a-SiLiNaOxNy (Si:Li:Na = 48:39:13, O:N = 47:53); ML-r2SCAN+rVV10 (remark: a learned potential made the glass); formation energy -1.85 eV/atom
a-Al0.8Bi0.2O1.5/GaN; ML-r2SCAN with hybrid band edges (remark: a learned potential made the glass; this method failed a lab check); electron barrier 1.62 eV
ScO(NO3) [#176]; ML-GW (G0W0@r2SCAN); estimated band gap 6.29 eV
Sr10Am3Sb3Ru6O38 [P312]; ML-hybrid DFT (HSE06); estimated band gap 1.72 eV
MnCo5Pt4(310) surface [#12]; ML-DFT (r2SCAN); surface energy 1.87 J/m2
Mn in Cu at 700 K; ML-DFT (r2SCAN); free energy of segregation to grain boundaries -0.23 eV
RbK2CdH5 [I4/mcm]; ML-DFT (r2SCAN); hole mass 1.38 m_e
a-As30Sb16Se54; ML-r2SCAN+rVV10 (remark: a learned potential made the glass); density 4.76 g/cm³